Approximate values: calculated results with some random noise added.

Here the Φ$_{Bp}$ for F-terminated diamond (001) contacted by W (remark: this method failed its lab check) is given by approximate r²SCAN with HSE06 band edges as about 4.1 eV.
As for a Ga (001) contact on Cu$_{2}$MgSiS$_{4}$ (110) (remark: this method failed a lab check: a barrier's change between two metals on one substrate), the Φ$_{Bp}$ with approximate r²SCAN+rVV10 with HSE06 band edges comes out at about 1.52 eV.
This section concerns an amorphous Al$_{0.9}$Pr$_{0.1}$O$_{1.5}$/4H-SiC stack (remark: a learned potential made the glass; 4f levels left out), whose valence band lineup (4H-SiC measured from Al$_{0.9}$Pr$_{0.1}$O$_{1.5}$) in approximate r²SCAN with hybrid band edges is 3.0 eV.
The approximate r²SCAN with HSE06 band edges data give the Φ$_{Bp}$ for CdZnTe$_{2}$ (001) contacted by PtGa$_{2}$ (remark: this method failed a lab check: a barrier's change between two contacts on one III–V crystal; this method failed a lab check: a barrier's change between two nitrides or other such compounds on Si or Ge) as 0.8 eV.
When 4H-SiC (000$\bar{1}$) contacted by PtGa$_{2}$ (remark: this method failed its lab check) is treated with approximate r²SCAN with HSE06 band edges, the Φ$_{Bp}$ is about 1.5 eV.
Going by approximate r²SCAN+rVV10 with HSE06 band edges, the Φ$_{Bp}$ for a NiGe (011) contact on BaO$_{2}$ (110) (remark: this method failed a lab check: a barrier's change between two metals on one substrate) should be 1.80 eV.
As for a ZrGe (110) contact on LiBr (100) (remark: this method failed a lab check: a barrier's change between two metals on one substrate), the Φ$_{Bp}$ with approximate r²SCAN+rVV10 with HSE06 band edges comes out at 3.05 eV.
